orthorhombic Li2MgSiTe2Se2 (Pmn2_1), Ga_Se center, at the chemical potential limit most favorable to the defect by ML-r²SCAN+rVV10 with HSE06 band edges (remark: further charges may be stable) -> formation energy ΔE_f with the Fermi level at the center of the bandgap 2.83 eV
O-terminated diamond (110) covered by Al by ML-r2SCAN -> γ_int -4.68 J m⁻²
rhombohedral Co2CuIr3Pb3O13 (R-3m) by ML-r²SCAN+U -> formation energy per atom -1.09 eV/atom
hexagonal HfGa6 (P6_3/mmc) by ML-r2SCAN -> estimated electronic band gap 0.00 eV